Compound, Symmetry, Case, Method, Result
MgNd2O4, Fd-3m, (210) surface, ML-r2SCAN, surface energy 0.90 J/m²
La1 Mg1 Ni1 Te3, Cmcm, -, ML-r2SCAN+rVV10, formation energy from the elements -1.03 eV per atom
Mg(AsF4)3, P63/m, -, ML-r2SCAN+rVV10, bulk elastic modulus 19.9 GPa
Sn in the Al matrix (T = 900 K), -, -, ML-r2SCAN, free energy of grain boundary segregation -0.64 eV